According to ML-r2SCAN, OsCoRe3 (space group Amm2) has a formation energy of 0.0 eV/atom.
According to ML-r2SCAN+U, GaHfLaGeO7 (space group R3) has a predicted band gap of 4.7 eV.
At the ML-r2SCAN+U level, the (100) face of Ni2GaIn4CrO11 (space group P21) (from the bulk band edges) shows an ionization potential of 5.8 eV.
According to ML-HSE06, Ga4As2O11 (space group P21/c) has a predicted band gap of 3.8 eV.
At the ML-r2SCAN+D3 level, a-Si14Sb26S60 (remark: a learned potential made the glass) shows a predicted gap without tail states of 2.1 eV.
At the ML-r2SCAN level, Ni3Zr deposited on ZrO2 (remark: a learned potential made the glass) shows a unrelaxed work of separation of 3.0 J/m².
At the ML-r2SCAN level, Ga2BaGeS5 (space group Ima2) shows a formation energy of -1.1 eV/atom.
According to ML-TASK, LiIn14RuO24 (space group P-1) has a predicted band gap of 1.6 eV.